Estimates for ideal, clean interfaces

When Pnma LaGaO3(110) on P42/mnm MgF2(101) is calculated with ML-estimated r²SCAN+rVV10, the ideal work of separation (W_sep) is 1.16 J/m^2. We ran ML-estimated r²SCAN+rVV10 on cubic ErAs (100) deposited on cubic TbAs (100) and found that its ideal work of separation (W_sep) is 1.77 J/m^2. When tetragonal LaOF (101) deposited on cubic HgF2 (111) is calculated with ML-estimated r²SCAN+rVV10, the ideal work of separation (W_sep) is 1.76 J/m^2. When tetragonal Pb2ZrTiO6 (110) [perovskite (100)] deposited on trigonal SrZn2As2 (10-11) is calculated with ML-estimated r²SCAN+rVV10, the ideal work of separation (W_sep) is 1.14 J/m^2.